Estimates for ideal, clean interfaces

We ran surrogate r2SCAN+rVV10 on rhombohedral RbLuS2(10-11) covered by cubic BaF2(111) and found that its separation work is 0.42 J/m2.
When Sn(100) on top of Sn-terminated CaSnO3(010) is calculated with surrogate r2SCAN+rVV10 (remark: this method failed a lab check: a work of adhesion's change between two substrates), the ideal work of separation (W_sep) is 1.15 J/m2.
We ran surrogate r2SCAN+rVV10 on orthorhombic YSi(111) covered by hexagonal PtSb(10-10) and found that its separation work is 1.71 J/m2.
When cubic TiRu(100) covered by rutile IrO2(101) is calculated with surrogate r2SCAN+rVV10, the separation work is 5.81 J/m2.
When orthorhombic Sr2Ge(100) covered by cubic Mo3Ge(100) is calculated with surrogate r2SCAN+rVV10 (remark: this method failed a lab check: work of separation), the separation work is 1.86 J/m2.
We ran surrogate r2SCAN+rVV10 on fluorite-type NiSi2(111) covered by cubic LuMg(111) and found that its separation work is 2.76 J/m2.
We ran surrogate r2SCAN+rVV10 on β-PbF2(110) covered by brownmillerite Ba2In2O5(100) and found that its separation work is 1.47 J/m2.
When tetragonal TiAl(001) covered by cubic TaN(100) is calculated with surrogate r2SCAN+rVV10, the separation work is 4.01 J/m2.
When C49 ZrSi2(021) covered by orthorhombic Pd3S(001) is calculated with surrogate r2SCAN+rVV10, the separation work is 2.96 J/m2.
When hexagonal MoTe2(0001) covered by hexagonal HfB2(0001) is calculated with surrogate r2SCAN+rVV10 (remark: this method failed a lab check: work of separation), the separation work is 2.01 J/m2.
We ran surrogate r2SCAN+rVV10 on pyroxene-type BiGaO3(100) covered by hexagonal SrAg5(11-21) (remark: this method failed a lab check: work of separation) and found that its separation work is 1.2 J/m2.
We ran surrogate r2SCAN+rVV10 on hexagonal MoSe2(0001) covered by orthorhombic Nb2B3(010) (remark: this method failed a lab check: work of separation) and found that its separation work is 1.44 J/m2.
When Sr(111) on top of MoO2(010) is calculated with surrogate r2SCAN+rVV10 (remark: this method has passed no lab check, and failed one on pairs that react), the ideal work of separation (W_sep) is 2.48 J/m2.
We ran surrogate r2SCAN+rVV10 on Au(111) on top of V-terminated V2AlC(0001) (remark: this method has passed no lab check, and failed one on pairs that react) and found that its ideal work of separation (W_sep) is 4.22 J/m2.
We ran surrogate r2SCAN+rVV10 on tetragonal Pd4S(001) covered by cubic ZrMo2(100) and found that its separation work is 5.23 J/m2.
We ran surrogate r2SCAN+rVV10 on hexagonal BN(0001) covered by cubic Rb2TeCl6(111) and found that its separation work is 0.25 J/m2.
When cubic LuRh2(111) covered by hexagonal Be(0001) is calculated with surrogate r2SCAN+rVV10, the separation work is 4.36 J/m2.
We ran surrogate r2SCAN+rVV10 on Fm-3m BaF2(110) on C2/m CuNbO3(110) and found that its separation work is 0.96 J/m2.
When tetragonal TiAl(110) covered by orthorhombic Ru4Si3(001) is calculated with surrogate r2SCAN+rVV10, the separation work is 4.04 J/m2.
When α-Ti2Se(100) covered by cubic YbHg(110) is calculated with surrogate r2SCAN+rVV10, the separation work is 2.01 J/m2.
When rhombohedral NaTmS2(10-14) covered by cubic SrS(100) is calculated with surrogate r2SCAN+rVV10, the separation work is 0.5 J/m2.
When Pm-3m ScAl3(100) on R-3m PtCoO2(0001) is calculated with surrogate r2SCAN+rVV10, the separation work is 6.49 J/m2.
We ran surrogate r2SCAN+rVV10 on orthorhombic BaZnOS(001) covered by orthorhombic ZrPtGe(001) (remark: this method failed a lab check: work of separation) and found that its separation work is 1.19 J/m2.
When tetragonal Zr3GeO8(001) covered by rock-salt KI(100) is calculated with surrogate r2SCAN+rVV10, the separation work is 0.41 J/m2.
We ran surrogate r2SCAN+rVV10 on kesterite Cu2ZnGeTe4(001) covered by cubic PdCu3(100) (remark: this method failed a lab check: work of separation) and found that its separation work is 1.92 J/m2.
When orthorhombic ScAlN2(010) [wurtzite (10-10)] covered by rhombohedral PdCoO2(01-12) is calculated with surrogate r2SCAN+rVV10 (remark: this method failed a lab check: work of separation), the separation work is 1.68 J/m2.